Formula & Symmetry & Case & Theory & Remark & Result \\
\hline
Ag (silver) & P6$_{3}$/mmc & Ir in dilute solid solution & ML-r2SCAN meta-GGA & - & heat of solution ΔH$_{sol}$ from the pure element 1.5 eV \\
chalcopyrite CuAlTe$_{2}$(110)/orthorhombic InS(010) heterojunction & - & - & ML-r²SCAN+rVV10 with HSE06 band edges & - & valence-band offset (CuAlTe$_{2}$ minus InS) 0.7 eV \\
Rb$_{3}$Sm$_{2}$Nd$_{3}$O$_{9}$ & P2$_{1}$/c & - & ML-r2SCAN meta-GGA & - & average electron effective mass 0.8 mₑ \\
melt-quenched amorphous TiO$_{2}$–Al$_{2}$O$_{3}$ (85.1 mol% TiO$_{2}$, 14.9 mol% Al$_{2}$O$_{3}$) & - & - & an ML model of a learned potential & - & dens. 4.1 g/cc \\
BeCd$_{4}$Te$_{5}$ & I$\bar{4}$ & - & ML-r2SCAN meta-GGA & - & shear modulus 17 GPa \\
amorphous Hf43La33Zr24 oxide & - & - & ML-r²SCAN with HSE06's shift & a learned potential made the glass; this method failed a lab check & estimated Tauc gap energy E$_{T}$ 5.3 eV \\
CaAg2SiSe3Te & P1 & - & ML-r²SCAN+rVV10 & - & average electron effective mass 0.27 mₑ \\
BaCu(AsO4)Cl & P1 & - & ML-r2SCAN meta-GGA & - & average electron effective mass 13 mₑ \\
Al$_{3}$Sc$_{5}$ & I4/mcm & scandium vacancy hopping, path: the easiest & ML-r²SCAN on a learned potential's paths & - & migration energy ΔE$_{m}$ 0.6 eV \\
IrNa$_{2}$N & P3$_{1}$12 & - & ML-r2SCAN meta-GGA & - & average linear thermal expansivity at T = 300 K 18 ppm/°C \\
melt-quenched amorphous Al$_{2}$O$_{3}$–BaO–ZnO (51.5 mol% Al$_{2}$O$_{3}$, 37.9 mol% BaO, 10.6 mol% ZnO) & - & - & ML-r2SCAN meta-GGA & a learned potential made the glass & static k value 10 \\
ZnMgBaF$_{6}$ & P$\bar{3}$1c & - & ML-r²SCAN+U & without LO-TO splitting & highest-frequency Γ mode without LO–TO splitting 503 1/cm \\
CsLi3Si4O10 & C2/m & (512) surface, from the bulk band edges & ML-HSE06 hybrid DFT & - & ionization potential (IP) 7.6 eV \\
cubic C(110)/cubic InP(100) heterojunction & - & - & ML-r²SCAN+rVV10 with HSE06 band edges & - & valence-band offset (C minus InP) -0.4 eV \\
ordered Ba$_{0.375}$Ca$_{0.625}$Te & R$\bar{3}$m & - & ML-r²SCAN+rVV10 & - & estimated E$_{g}$ 1.8 eV \\
Zr$_{3}$Cu$_{4}$Si$_{2}$ deposited on InP(110) & - & - & ML-r²SCAN with HSE06 band edges & this method failed a lab check & Schottky barrier to the conduction band 0.3 eV \\